| crystal | space group | theory | static dielectric constant |
|---|---|---|---|
| trigonal As$_{4}$Ba$_{5}$O$_{15}$ | P$\bar{3}$m1 | ML-r²SCAN | 17.3 |
| hexagonal gallium(II) sulfide | P6$_{3}$/mmc | ML-r2SCAN and r2SCAN+rVV10 | 8.0 |